Calculated results with some random noise added

Task: estimate the approximate HSE06 result for In on Hf's site next to Si on Hf's site in monoclinic HfO2 (P21/c) (remark: some electrons of In_Hf–Si_Hf(-2) may be the host's own).
Answer: (-/2-) level relative to the valence band maximum 5.36 eV

Q: What does approximate HSE06 give for Si on Zn's site next to a vacancy of Zn in wurtzite ZnO (P63mc)?
A: The (+/0) level relative to the valence band maximum is 0.59 eV.